Machine-learning estimates, not calculations

| crystal | functional | remark | work of separation [J/m²] |
|---|---|---|---|
| tetragonal BaWO$_{4}$(112)/tetragonal Si$_{3}$Ge(110) [diamond structure (100)] | surrogate r2SCAN+rVV10 | - | 1 |
| P42/mnm SnO2(100) on Pm-3m Ca3SnO(100) | surrogate r2SCAN+rVV10 | - | 1.4 |
| cubic ScPd$_{3}$(110)/tetragonal Zr$_{3}$Te(110) | surrogate r2SCAN+rVV10 | - | 4.6 |
| Al$_{3}$Sc(111) in contact with B-type pentoxide-structured Ta$_{2}$O$_{5}$(110) | surrogate r2SCAN+rVV10 | this method failed a lab check: a work of adhesion's change between two substrates | 1.3 |
| tetragonal WB(001)/monoclinic Pt$_{3}$Si(10$\bar{1}$) | surrogate r2SCAN+rVV10 | - | 3.5 |
| hexagonal Hf(0001)/marcasite-type NiSb$_{2}$(110) | surrogate r2SCAN+rVV10 | - | 3.4 |
| orthorhombic IrSi(011)/tetragonal MnAl(001) | surrogate r2SCAN+rVV10 | - | 3.5 |
| rock-salt TbAs(100)/C15 YRh$_{2}$(110) | surrogate r2SCAN+rVV10 | - | 2.5 |
| cubic Ge(110)/hexagonal InGaO$_{3}$(11$\bar{2}$0) | surrogate r2SCAN+rVV10 | - | 1.5 |
| Fm-3m Be2C(111) on Pna21 CdP2(100) | surrogate r2SCAN+rVV10 | - | 0.6 |
| tetragonal MoSi$_{2}$(110)/α-BaCu$_{2}$S$_{2}$(001) | surrogate r2SCAN+rVV10 | this method failed a lab check: work of separation | 2.1 |
| NaTl-type LiGa(111)/fcc Pt(111) | surrogate r2SCAN+rVV10 | - | 2.7 |